hexagonal YB2(11-20) grown on orthorhombic Ta3N5(110) by ML-r²SCAN+rVV10 => smallest cross-interface atomic separation 1.59 Å
Pm-3m RuAl(110) on Pm-3m SrTiO3(100) by ML-r²SCAN+rVV10 => smallest cross-interface atomic separation 1.92 Å